Machine-learning estimates, not calculations

R-3m KDyS2(10-14) on F-43m NbFeSb(110) / ML-estimated r2SCAN+rVV10 / work of separation W$_{sep}$: 1.2 J/m^2
film of tetragonal BaWO$_{4}$(001) on rhombohedral NaLuS$_{2}$(10$\bar{1}$4) / ML-estimated r2SCAN+rVV10 / work of separation W$_{sep}$: 0.9 J/m^2
film of cubic SrTiO$_{3}$(110) on orthorhombic Sb$_{2}$Se$_{3}$(101) / ML-estimated r2SCAN+rVV10 / work of separation W$_{sep}$: 0.5 J/m^2
film of tetragonal Hf$_{3}$Si$_{2}$(100) on orthorhombic Mo$_{2}$C(111) / ML-estimated r2SCAN+rVV10 / work of separation W$_{sep}$: 5.8 J/m^2
film of tetragonal Ni$_{3}$P(101) on cubic HfRu(110) / ML-estimated r2SCAN+rVV10 / work of separation W$_{sep}$: 4.2 J/m^2
film of W(111) (Im$\bar{3}$m) on cubic Ir(100) / ML-estimated r2SCAN+rVV10 / work of separation W$_{sep}$: 6 J/m^2
film of orthorhombic Sb$_{2}$S$_{3}$(101) on tetragonal TmOI(001) / ML-estimated r2SCAN+rVV10 / work of separation W$_{sep}$: 0.2 J/m^2
P63/mmc SrAgP(10-12) on P-3m1 ZrS2(0001) / ML-estimated r2SCAN+rVV10 / work of separation W$_{sep}$: 0.9 J/m^2
film of orthorhombic ScSi(111) on cubic GaN(110) / ML-estimated r2SCAN+rVV10 (remark: this method failed a lab check: work of separation) / work of separation W$_{sep}$: 2.7 J/m^2
film of orthorhombic Ni$_{3}$B(010) on tetragonal CuPN$_{2}$(100) / ML-estimated r2SCAN+rVV10 (remark: this method failed a lab check: work of separation) / work of separation W$_{sep}$: 3.8 J/m^2
I-42d AgAlTe2(101) on F-43m CdTe(110) / ML-estimated r2SCAN+rVV10 / work of separation W$_{sep}$: 0.3 J/m^2
Be(0001) in contact with C49-structured ZrSi$_{2}$(001) / ML-estimated r2SCAN+rVV10 (remark: this method has passed no lab check, and failed one on pairs that react) / work of separation W$_{sep}$: 2.3 J/m^2
film of hexagonal TiB$_{2}$(10$\bar{1}$1) on orthorhombic In$_{4}$Se$_{3}$(100) / ML-estimated r2SCAN+rVV10 (remark: this method failed a lab check: work of separation) / work of separation W$_{sep}$: 1.6 J/m^2
K(110) in contact with orthorhombic perovskite-structured CaSnO$_{3}$(001) / ML-estimated r2SCAN+rVV10 (remark: this method failed a lab check: a work of adhesion's change between two substrates) / work of separation W$_{sep}$: 1.1 J/m^2
film of tetragonal Zr$_{3}$Te(100) on orthorhombic PdS$_{2}$(001) / ML-estimated r2SCAN+rVV10 (remark: this method failed a lab check: work of separation) / work of separation W$_{sep}$: 3.1 J/m^2
film of tetragonal CuAl$_{2}$(110) on orthorhombic NbB(001) / ML-estimated r2SCAN+rVV10 / work of separation W$_{sep}$: 4.1 J/m^2
Y(0001) on PdCoO2(01−12) (delafossite structure) / ML-estimated r2SCAN+rVV10 (remark: this method has passed no lab check, and failed one on pairs that react) / work of separation W$_{sep}$: 3.9 J/m^2
film of cubic TaRuSb(110) on tetragonal Ba$_{2}$SnO$_{4}$(001) / ML-estimated r2SCAN+rVV10 / work of separation W$_{sep}$: 1.7 J/m^2
film of hexagonal Cd(0001) on cubic Au(110) / ML-estimated r2SCAN+rVV10 / work of separation W$_{sep}$: 2 J/m^2
film of hexagonal Cd(0001) on cubic AlAs(110) / ML-estimated r2SCAN+rVV10 (remark: this method failed a lab check: work of separation) / work of separation W$_{sep}$: 0.6 J/m^2
film of orthorhombic SrNbO$_{3}$(100) on cubic YNiSb(110) / ML-estimated r2SCAN+rVV10 (remark: this method failed a lab check: work of separation) / work of separation W$_{sep}$: 1.7 J/m^2
Pt(111) in contact with Fe2P-structured Pd$_{2}$Si(11$\bar{2}$1) / ML-estimated r2SCAN+rVV10 (remark: this method has passed no lab check, and failed one on pairs that react) / work of separation W$_{sep}$: 3.9 J/m^2
film of orthorhombic Mg$_{2}$PN$_{3}$(100) on cubic Ba$_{2}$MgWO$_{6}$(100) / ML-estimated r2SCAN+rVV10 / work of separation W$_{sep}$: 1.4 J/m^2
film of cubic YB$_{12}$(100) on monoclinic Y$_{2}$MoO$_{6}$(100) / ML-estimated r2SCAN+rVV10 (remark: this method failed a lab check: work of separation) / work of separation W$_{sep}$: 2.1 J/m^2